Learned estimates of DFT results (not calculations)

ML-r2SCAN+rVV10 predicts that the Ti2CCl2/single-layer WSe2 contact has an unrelaxed separation energy per unit area of 0.29 J m-2.

ML-r2SCAN+rVV10 predicts that the ZrSiTe/single-layer WSSe (S side down) contact has an unrelaxed separation energy per unit area of 0.28 J m-2.

ML-r2SCAN+rVV10 predicts that the Au(110)/single-layer MoSSe (Se side down) contact has an unrelaxed separation energy per unit area of 0.79 J m-2.

ML-r2SCAN+rVV10 predicts that monolayer BiOCl on Pt3Sn(111) has an unrelaxed separation energy per unit area of 0.34 J m-2.

ML-r2SCAN+rVV10 predicts that the ZrSiS/single-layer arsenene contact has an unrelaxed separation energy per unit area of 0.27 J m-2.

ML-r2SCAN+rVV10 gives the Ag(111)/single-layer WSSe (Se side down) contact an unrelaxed separation energy per unit area of 0.61 J m-2.

ML-r2SCAN+rVV10 gives monolayer phosphorene on Mo(110) an unrelaxed separation energy per unit area of 4.83 J m-2.

ML-r2SCAN+rVV10 gives the HfTe2/single-layer BiOCl contact an unrelaxed separation energy per unit area of 0.20 J m-2.

ML-r2SCAN+rVV10 predicts that monolayer Bi2Te3 on In(001) has an unrelaxed separation energy per unit area of 0.42 J m-2.

ML-r2SCAN+rVV10 predicts that monolayer BiOI on 1T-TaSe2 has an unrelaxed separation energy per unit area of 0.24 J m-2.

ML-r2SCAN+rVV10 gives the Ta2Se/single-layer TiS3 contact an unrelaxed separation energy per unit area of 0.44 J m-2.

ML-r2SCAN+rVV10 predicts that monolayer Bi2Te3 on Pd(111) has an unrelaxed separation energy per unit area of 1.86 J m-2.

ML-r2SCAN+rVV10 predicts that monolayer HfSe2 on Ir(100) has an unrelaxed separation energy per unit area of 1.54 J m-2.

ML-r2SCAN+rVV10 gives monolayer PtSe2 on TiN(100) an unrelaxed separation energy per unit area of 1.02 J m-2.

ML-r2SCAN+rVV10 predicts that the Au(111)/single-layer WSSe (Se side down) contact has an unrelaxed separation energy per unit area of 0.60 J m-2.

ML-r2SCAN+rVV10 predicts that the Ru(0001)/single-layer SnS2 contact has an unrelaxed separation energy per unit area of 6.29 J m-2.

ML-r2SCAN+rVV10 gives monolayer SnS2 on Mo(111) an unrelaxed separation energy per unit area of 7.90 J m-2.

ML-r2SCAN+rVV10 predicts that the graphite/single-layer BiOBr contact has an unrelaxed separation energy per unit area of 0.26 J m-2.

ML-r2SCAN+rVV10 predicts that the TiS2/single-layer ZrS2 contact has an unrelaxed separation energy per unit area of 0.25 J m-2.

ML-r2SCAN+rVV10 gives the TiS2/single-layer SnS contact an unrelaxed separation energy per unit area of 0.40 J m-2.

ML-r2SCAN+rVV10 gives the TiN(110)/single-layer ZrNCl contact an unrelaxed separation energy per unit area of 1.18 J m-2.

ML-r2SCAN+rVV10 predicts that the Pt3Sn(111)/single-layer MoSe2 contact has an unrelaxed separation energy per unit area of 0.92 J m-2.

ML-r2SCAN+rVV10 gives the IrO2(110)/single-layer MoTe2 contact an unrelaxed separation energy per unit area of 0.55 J m-2.

ML-r2SCAN+rVV10 predicts that monolayer MoSSe (S side down) on ZrSiTe has an unrelaxed separation energy per unit area of 0.29 J m-2.